Read every value below as a machine-learned estimate of what the stated method would give, not as a calculation or measurement. Some random noise has been added.

What does ML-estimated HSE06 give for the capture energy (drop in energy on adding one neutral interstitial to the neutral cluster) of the vacancy-dopant cluster C4V in germanium after capturing a single Cu interstitial? 2.8 eV.
With exchange and correlation described by ML-estimated HSE06, the pair binding energy (neutral charge states, negative if unbound) for a single Pd interstitial in the first coordination shell of Bi at a site normally held by Te in CdTe (F-43m) is about 1.1 eV.
When the 1NN complex of As occupying one N site with a single N vacancy in cubic BN is treated with ML-estimated HSE06, the binding energy (energy released when two neutral defects form a neutral pair) is 1.6 eV.
The predicted defect binding energy (pair and separate parts all uncharged, positive means bound) for a pair of adjacent defects in Ge (Fd-3m) comprising substitutional La and an interstitial S atom, using ML-estimated HSE06, is 1.8 eV.
The ML-estimated HSE06 functional places the binding energy for the nearest-neighbour configuration of one Pd atom in an interstitial position and a substitutional Nb atom in Ge (Fd-3m) (remark: all defects neutral) at 0.8 eV.
Applied to a single As atom replacing Si at the boundary between SiGe(110) and a film of HfSi (remark: an idealized interface), ML-estimated r2SCAN gives the interface segregation energy as -1.18 eV.
According to ML-estimated r2SCAN, the relaxed work of separation (cost per unit area of detaching the film, with the impurity on the more favourable face) for ζ-Fe2N-type Mo2C(110) coated with Tl(0001), with H at an areal density of 3.3 nm^-2 at the boundary (remark: not checked against measurements) equals 1.16 J/m2.
For reference, the ML-estimated HSE06 neutral-pair binding energy (positive when the pair is more stable than its separate neutral parts) for a pair of adjacent defects in wurtzite ZnO comprising one Bi atom in place of a host O atom and C at a site normally held by O is 1.69 eV.
The ML-estimated HSE06 value of the neutral complex binding energy for a defect pair in GaSb with vanadium on the Ga sublattice next to the W interstitial is 1.8 eV.
For the Au(111)/Nb-ended NbB2(0001) (aluminium diboride structure) interface after the addition of 0.54 ML of F (remark: not checked against measurements), the ML-estimated r2SCAN relaxed work of separation (impurity left on the energetically preferred surface) is 1.1 J/m².
The ML-estimated r2SCAN interface segregation energy for a single F interstitial at the Si(001) face beneath a layer of Hf (remark: an idealized interface) is about -1.6 eV.
